Surrogate-model predictions

{"formula": "zinc-blende indium phosphide", "sg": "F-43m", "case": "Cd-for-In substitution complexed with a Mo-for-In substitution (Cd_{In}–Mo_{In})", "xc": "ML-hybrid DFT (HSE06)", "E_bind for Cd_{In}⁻ + Mo_{In}³⁺ -> (Cd_{In}-Mo_{In})²⁺ (isolated defects minus complex) [eV]": 0.79}
{"formula": "cuprite (cuprous oxide)", "case": "As-for-O substitution complexed with a F interstitial defect (As_{O}–F_{i})", "xc": "ML-estimated hybrid DFT (HSE06)", "E_bind for As_{O}⁺ + F_{i}⁺ -> (As_{O}-F_{i})²⁺ (isolated defects minus complex) [eV]": 1.69}
{"formula": "zinc-blende gallium antimonide", "case": "Re-for-Ga substitution complexed with a Si-for-Sb substitution (Re_{Ga}–Si_{Sb})", "xc": "surrogate hybrid DFT (HSE06)", "remark": "shallow levels aren't counted", "(-/0) thermodynamic transition level above the valence band edge [eV]": 0.54}
{"formula": "ZrO2 (zirconia)", "sg": "P21/c", "case": "vanadium hopping between interstitial positions, monoclinic, q=+3", "xc": "ML-estimated DFT (r2SCAN)", "migration barrier [eV]": 2.35}
{"formula": "wurtzite AlN", "sg": "P63mc", "case": "Sn on Al's site next to interstitial Co", "xc": "estimated hybrid DFT (HSE06)", "remark": "shallow levels aren't counted", "(0/+) thermodynamic transition level above the valence band edge [eV]": 3.59}
{"formula": "zinc-blende SiGe", "sg": "F-43m", "case": "Ag-for-Ge substitution complexed with a B-for-Si substitution (Ag_{Ge}–B_{Si}), ordered alloy structure", "xc": "ML-estimated hybrid DFT (HSE06)", "remark": "shallow levels aren't counted", "(2-/-) thermodynamic transition level above the valence band edge [eV]": 0.81}
{"formula": "Si (silicon)", "sg": "Fd-3m", "case": "diffusion of Si-site C via Si vacancies, diamond-cubic, q=-2", "xc": "ML-DFT (r2SCAN)", "migration barrier [eV]": 2.57}
{"formula": "InGaZnO4", "sg": "P2/m", "case": "Ga on Zn's site next to In on O's site, an ordered alloy", "xc": "ML-hybrid DFT (HSE06)", "remark": "shallow levels aren't counted", "(4+/6+) thermodynamic transition level below the conduction band edge [eV]": 2.43}
{"formula": "zinc-blende gallium arsenide", "sg": "F-43m", "case": "Si-for-Ga substitution complexed with a Fe interstitial defect (Si_{Ga}–Fe_{i})", "xc": "surrogate hybrid DFT (HSE06)", "E_bind for EF at midgap (isolated defects minus complex) [eV]": -0.02}
{"formula": "β-Ga2O3", "sg": "C2/m", "case": "interstitial Li next to interstitial N", "xc": "ML-predicted hybrid DFT (HSE06)", "E_bind for Li_{i}⁺ + N_{i}⁺ -> (Li_{i}-N_{i})²⁺ (isolated defects minus complex) [eV]": -0.11}
{"formula": "SiC", "sg": "F-43m", "case": "Sc migration by the vacancy mechanism, 3C, on C's site, paired with a vacancy of C, charge -1", "xc": "ML-estimated DFT (r2SCAN)", "migration barrier [eV]": 5.18}
{"formula": "MgO (magnesium oxide)", "sg": "Fm-3m", "case": "C interstitial defect complexed with a Cl interstitial defect (C_{i}–Cl_{i})", "xc": "ML-predicted hybrid DFT (HSE06)", "E_bind for EF at the CBM (isolated defects minus complex) [eV]": 0.16}
{"formula": "Sc2O3 (scandium oxide)", "sg": "Ia-3", "case": "diffusion of Sc-site W via Sc vacancies, bixbyite, q=0", "xc": "estimated DFT (r2SCAN)", "migration barrier [eV]": 3.49}
{"formula": "theta-Al2O3", "sg": "C2/m", "case": "C on Al's site next to P on Al's site", "xc": "ML-hybrid DFT (HSE06)", "remark": "shallow levels aren't counted", "(+/3+) thermodynamic transition level above the valence band edge [eV]": 3.37}
{"formula": "α-quartz silica", "sg": "P3221", "case": "Si on the O site complexed with an O self-interstitial (Si_{O}–O_{i})", "xc": "ML-hybrid DFT (HSE06)", "remark": "shallow levels aren't counted", "(2+/3+) thermodynamic transition level above the valence band edge [eV]": 0.63}
{"formula": "BAs", "sg": "F-43m", "case": "Ni migration by the vacancy mechanism, zinc-blende, on B's site, paired with a vacancy of B, charge -2", "xc": "ML-DFT (r2SCAN)", "migration barrier [eV]": 3.37}
{"formula": "cubic diamond (carbon)", "case": "N substitutional complexed with a Cl interstitial defect (N_{C}–Cl_{i})", "xc": "ML-hybrid DFT (HSE06)", "remark": "shallow levels aren't counted", "(-/0) thermodynamic transition level above the valence band edge [eV]": 5.1}
{"formula": "TiN", "sg": "Fm-3m", "case": "O migration by the vacancy mechanism, rock-salt, on Ti's site, paired with a vacancy of Ti", "xc": "ML-estimated DFT (r2SCAN)", "migration barrier [eV]": 4.23}
{"formula": "ferroelectric orthorhombic hafnium oxide", "case": "In-for-Hf substitution complexed with a N interstitial defect (In_{Hf}–N_{i})", "xc": "ML-predicted hybrid DFT (HSE06)", "E_bind for EF at the CBM (isolated defects minus complex) [eV]": -0.09}
{"formula": "β-silicon nitride", "case": "Sr-for-Si substitution complexed with a Si vacancy defect (Sr_{Si}–Vac_{Si})", "xc": "surrogate hybrid DFT (HSE06)", "E_bind for Sr_{Si}⁺ + Vac_{Si}⁰ -> (Sr_{Si}-Vac_{Si})⁺ (isolated defects minus complex) [eV]": 3.74}
{"formula": "boron nitride", "sg": "No. 216", "case": "complex formed by zinc at the boron position and a manganese interstitial defect", "xc": "ML-predicted hybrid DFT (HSE06)", "E_bind for neutral pair from neutral constituents (isolated defects minus complex) [eV]": 4.73}
{"formula": "wurtzite zinc oxide", "case": "Cl-for-O substitution complexed with a Sb-for-Zn substitution (Cl_{O}–Sb_{Zn})", "xc": "ML-hybrid DFT (HSE06)", "remark": "shallow levels aren't counted", "(+/2+) thermodynamic transition level above the valence band edge [eV]": 2.38}
{"formula": "wurtzite gallium nitride", "case": "Ta-for-Ga substitution complexed with a Zn-for-Ga substitution (Ta_{Ga}–Zn_{Ga})", "xc": "estimated hybrid DFT (HSE06)", "remark": "shallow levels aren't counted", "(0/+) thermodynamic transition level above the valence band edge [eV]": 2.96}
{"formula": "HfZrO4 (HZO)", "sg": "Pc", "case": "Re-for-Zr substitution complexed with a H interstitial defect (Re_{Zr}–H_{i}), ordered alloy structure", "xc": "ML-estimated hybrid DFT (HSE06)", "remark": "shallow levels aren't counted", "(3-/2-) thermodynamic transition level above the valence band edge [eV]": 4.96}
{"formula": "rhombohedral lanthanum aluminate", "case": "Ga-for-Al substitution complexed with a Ge-for-Al substitution (Ga_{Al}–Ge_{Al})", "xc": "ML-hybrid DFT (HSE06)", "E_bind for neutral pair from neutral constituents (isolated defects minus complex) [eV]": 0}
{"formula": "YF3 (yttrium fluoride)", "sg": "Pnma", "case": "Cr hopping between interstitial positions, orthorhombic, q=0", "xc": "ML-predicted DFT (r2SCAN)", "migration barrier [eV]": 0.85}
{"formula": "rutile GeO2", "sg": "P42/mnm", "case": "Cu on Ge's site next to Y on Ge's site", "xc": "ML-hybrid DFT (HSE06)", "E_bind for Cu_{Ge}²⁻ + Y_{Ge}⁻ -> (Cu_{Ge}-Y_{Ge})³⁻ (isolated defects minus complex) [eV]": -0.29}
{"formula": "diamond-cubic germanium", "sg": "Fd-3m", "case": "S substitutional complexed with a vanadium substitutional", "xc": "ML-predicted hybrid DFT (HSE06)", "E_bind for S_{Ge}⁺ + vanadium_{Ge}⁻ -> (S_{Ge}-vanadium_{Ge})⁰ (isolated defects minus complex) [eV]": 1.24}
{"formula": "NiSi (nickel monosilicide)", "sg": "Pnma", "case": "diffusion of Si-site Mo via Si vacancies, orthorhombic", "xc": "ML-estimated DFT (r2SCAN)", "migration barrier [eV]": 1.75}
{"formula": "HfSiO4", "sg": "I41/amd", "case": "P on O's site next to Sc on Hf's site", "xc": "estimated hybrid DFT (HSE06)", "remark": "shallow levels aren't counted", "(4+/6+) thermodynamic transition level above the valence band edge [eV]": 0.87}
{"formula": "zinc-blende cadmium telluride", "case": "I-for-Te substitution complexed with a S-for-Te substitution (I_{Te}–S_{Te})", "xc": "ML-predicted hybrid DFT (HSE06)", "E_bind for neutral pair from neutral constituents (isolated defects minus complex) [eV]": 0.08}
{"formula": "molybdenite (molybdenum disulfide)", "sg": "P63/mmc", "case": "C-for-S substitution complexed with a Fe-for-Mo substitution (C_{S}–Fe_{Mo})", "xc": "ML-predicted hybrid DFT (HSE06)", "E_bind for EF at the VBM (isolated defects minus complex) [eV]": 0.13}